Read every value below as a machine-learned estimate of what the stated method would give, not as a calculation or measurement. Some random noise has been added.

For the amorphous Ta0.8Zr0.2O2.4/SiGe3 (001) interface with one carbon atom in an interstitial position (remark: an idealized interface; a learned potential made the glass), the segregation energy per dopant atom expected from surrogate DFT (r2SCAN) is about -2.9 eV.
In surrogate DFT (r2SCAN), the interfacial segregation energy (energy at the preferred interface site, taking the semiconductor interior as zero) associated with substitutional phosphorus at the junction of amorphous Ga0.9Al0.1O1.5 and Si (100) (remark: an idealized interface; a learned potential made the glass) is -0.9 eV.
Based on surrogate DFT (r2SCAN), the interfacial segregation energy (energy at the preferred interface site, taking the semiconductor interior as zero) for substitutional aluminum on the Ge site where amorphous TiZrO4 meets Ge (100) (remark: an idealized interface; a learned potential made the glass) is estimated at about -1.7 eV.
In the case of the magnesium–lithium complex (Mg_Si–Li_i) in alpha-quartz SiO2 (P3221), the pair binding energy for neutral defects (energy cost of separating the pair) from surrogate hybrid DFT (HSE06) is 6.7 eV.
If surrogate DFT (r2SCAN) is used for sulfur at an interstitial site at the junction of Hf4CuSi4 (relaxed from COD 7213544) and Si (110) (remark: an idealized interface), the resulting segregation energy (energy change on moving the dopant from inside the semiconductor to its most stable interface site) is about -2.96 eV.
[surrogate DFT (r2SCAN)] The solute segregation energy (energy with the dopant at its preferred interface site less that with it in the semiconductor) for substitutional tellurium where LaSi meets SiGe (100) (remark: an idealized interface) is -2.70 eV.
With exchange and correlation described by surrogate DFT (r2SCAN), the relaxed work of separation (impurity left on the energetically preferred surface) for Cu (111) deposited over 8.6 atoms of sulfur per square nanometre on rutile-structured SnO2 (101) (remark: not checked against measurements) is 0.36 J m⁻².
If you need the binding energy (positive if they attract) (between neutral defects) for a vacancy of Zr next to W on Hf's site in HfZrO4 (Pc, an ordered alloy), surrogate hybrid DFT (HSE06) gives 2.99 eV.
With surrogate DFT (r2SCAN), the dopant segregation energy (best interface site relative to the semiconductor interior, negative if the interface is preferred) for the amorphous Hf0.7Al0.3O1.59N0.18/SiGe (100) interface with phosphorus at a site normally held by Si (remark: an idealized interface; a learned potential made the glass) is -0.7 eV.
In this work, the segregation energy (final minus initial energy as the dopant leaves the semiconductor interior for the best interface site) for nitrogen at a site normally held by Ge at the plane of contact between Ta2C and Ge (111) (remark: an idealized interface) at the surrogate DFT (r2SCAN) level is about -3.5 eV.
Density functional theory with surrogate r²SCAN+rVV10 puts the interfacial work of separation for the W (110)/rock salt-structured HfN (110) boundary decorated with 1.3e15 atoms/cm² of sulfur (remark: this method has passed no lab check, and failed one on pairs that react) at about 2.3 J m⁻².
Result for the Be (0001)/B-terminated aluminium diboride-structured NbB2 (0001) interface with chromium at a dose of 1.2e15 cm^-2 (remark: not checked against measurements), surrogate DFT (r2SCAN) level, relaxed separation work: 4.1 J m⁻².
When a single cobalt interstitial held at a monovacancy with one B substituted in its first shell in diamond-cubic Ge (Fd-3m) is treated with surrogate hybrid DFT (HSE06), the neutral-interstitial binding energy is 3.7 eV.
The relaxed separation energy per unit area for fluorite-structured PbF2 (111) covered first with hydrogen at a coverage of 0.22 ML and then with Pt (111) (remark: not checked against measurements), according to surrogate DFT (r2SCAN), is 0.3 J m⁻².
For sodium at an interstitial site at the buried interface of Sb-covered Ge (100) (remark: an idealized interface), surrogate DFT (r2SCAN) gives the interfacial segregation energy (energy at the preferred interface site, taking the semiconductor interior as zero) as about -2.6 eV.
When a sodium interstitial defect paired with niobium incorporated on the boron sublattice (Na$_{\mathrm{i}}$–Nb$_{\mathrm{B}}$) in h-BN (P6$_3$/mmc) is treated with surrogate hybrid DFT (HSE06), the binding energy E$_b$ (energy cost of separating the pair) for neutral pair from neutral constituents is 1.59 eV.
For a complex of a Mo-on-Ga substitution and the S interstitial in wurtzite gallium nitride (P6$_{3}$mc, #186), the surrogate hybrid DFT (HSE06) binding energy of the complex for neutral pair from neutral constituents (energy cost of separating the pair) is 1.9 eV.
The surrogate hybrid DFT (HSE06) result for the binding energy (neutral defects, positive if bound) of an Au–Sr defect pair (Au_{Si}–Sr_{Si}) in zinc blende SiGe (long-range-ordered alloy) is 1.0 eV.
